Machine-learning estimates for materials that may not exist:

We ran ML-r2SCAN on CaMo₁₃Sb₉ (#187) and found that its free-carrier plasma frequency is 2.21 eV.

When the a-SiO₂/holmium oxide/a-HfO₂ heterostructure is calculated with ML-r2SCAN (remark: a learned potential made the glass; this method failed a lab check; the HfO2 is largely crystalline), the Vth change is -0.340 V.

When YPdCd (001) (#62) is calculated with ML-r2SCAN, the E_vac − EF is 3.57 eV.

When Y₂Bi₂P (010) (#61) is calculated with an ML model of the study of adsorption in HSE06+D4 (starting from r2SCAN's structures), the HSE06-D4 Ead of H is -0.43 eV.